{"compound": "Na2ZnSn", "space_group": "P6_3/mmc", "method": "ML-HSE06", "estimated VBM–CBM gap [eV]": 0.00}
{"compound": "CsLiCaI3Br", "space_group": "Pmc2_1", "method": "ML-DD-RSH-CAM with spin-orbit coupling", "estimated VBM–CBM gap [eV]": 6.07}
{"compound": "Sr3ZrSe5", "space_group": "P21/c", "method": "ML-G0W0 with spin-orbit coupling", "estimated VBM–CBM gap [eV]": 2.25}
{"compound": "Ca3Mo2O7", "space_group": "P1", "method": "ML-HSEsol", "estimated VBM–CBM gap [eV]": 1.45}
{"compound": "SrPb2S3", "space_group": "Immm", "method": "ML-HSE06 with spin-orbit coupling", "estimated VBM–CBM gap [eV]": 1.61}
{"compound": "PSe2S4N2", "space_group": "P-1", "method": "ML-HSE06", "estimated VBM–CBM gap [eV]": 1.50}
{"compound": "Rb16W7O29", "space_group": "P1", "method": "ML-HSE06", "estimated VBM–CBM gap [eV]": 3.88}
{"compound": "Hf2Ta11NO3", "space_group": "R-3m", "method": "ML-HSE06", "estimated VBM–CBM gap [eV]": 0.00}
{"compound": "BaZn2Se3", "space_group": "Pmn21", "method": "ML-HSE06", "estimated VBM–CBM gap [eV]": 2.37}
{"compound": "RbSiAsTe", "space_group": "P6_3mc", "method": "ML-GW (G0W0 from r²SCAN)", "estimated VBM–CBM gap [eV]": 2.10}
{"compound": "SrHClF2", "space_group": "P21/m", "method": "ML-HSE06", "estimated VBM–CBM gap [eV]": 7.14}
{"compound": "NaPrErAgSe4", "space_group": "R-3m", "method": "ML-HSE06", "remark": "4f levels left out", "estimated VBM–CBM gap [eV]": 2.31}
{"compound": "BaYBi2O4", "space_group": "Cmmm", "method": "ML-HSE06", "estimated VBM–CBM gap [eV]": 0.00}
{"compound": "SrLa2Mn2O7", "space_group": "I4/mmm", "method": "ML-HSE06", "estimated VBM–CBM gap [eV]": 0.00}
{"compound": "LiAl2O4H", "space_group": "P-3m1", "method": "ML-HSE06", "estimated VBM–CBM gap [eV]": 7.62}
{"compound": "Ba2SiS4", "space_group": "P21/c", "method": "ML-HSE06", "estimated VBM–CBM gap [eV]": 4.04}
{"compound": "H8PtC7BrCl", "space_group": "P65", "method": "ML-HSE06", "estimated VBM–CBM gap [eV]": 3.82}
{"compound": "SrLi6Co5As2O14", "space_group": "Cc", "method": "ML-HSE06", "estimated VBM–CBM gap [eV]": 3.40}
{"compound": "Ba2CsF6", "space_group": "Cmce", "method": "ML-HSE06", "estimated VBM–CBM gap [eV]": 0.39}
{"compound": "Na2Mn2Mo3O12", "space_group": "Pbcn", "method": "ML-HSE06", "estimated VBM–CBM gap [eV]": 3.66}
{"compound": "Sr3CS", "space_group": "Pnma", "method": "ML-PBE0", "estimated VBM–CBM gap [eV]": 1.56}
{"compound": "Pb4Sb2Te7", "space_group": "R-3m", "method": "ML-HSE06", "estimated VBM–CBM gap [eV]": 0.63}
{"compound": "AgMg3Cd8Zn4Te16", "space_group": "I-4", "method": "ML-HSEsol", "estimated VBM–CBM gap [eV]": 0.00}
{"compound": "Cs4K2Rb9H15", "space_group": "C2/m", "method": "ML-HSE06", "estimated VBM–CBM gap [eV]": 3.49}
{"compound": "CaB2C14", "space_group": "Cmm2", "method": "ML-evGW0", "estimated VBM–CBM gap [eV]": 1.03}
{"compound": "Ra3Zr2S7", "space_group": "Pnma", "method": "ML-HSE06", "estimated VBM–CBM gap [eV]": 1.68}
{"compound": "Ir2WO6", "space_group": "P4_2/mnm", "method": "ML-HSE06", "estimated VBM–CBM gap [eV]": 0.95}
{"compound": "Sc8Cr3MoAs16", "space_group": "C2/c", "method": "ML-DD-r²SCANH with spin-orbit coupling", "estimated VBM–CBM gap [eV]": 0.29}
{"compound": "Zn2MnTiSe6", "space_group": "P2/m", "method": "ML-HSE06", "estimated VBM–CBM gap [eV]": 0.00}
{"compound": "Fe3GaO6", "space_group": "Cmc2_1", "method": "ML-GW (G0W0 from r²SCAN)", "estimated VBM–CBM gap [eV]": 2.87}
{"compound": "SrDyAuSe3", "space_group": "Pnma", "method": "ML-HSE06", "remark": "4f levels left out", "estimated VBM–CBM gap [eV]": 1.84}
{"compound": "Li5MnN2", "space_group": "Pmmm", "method": "ML-HSE06", "estimated VBM–CBM gap [eV]": 0.00}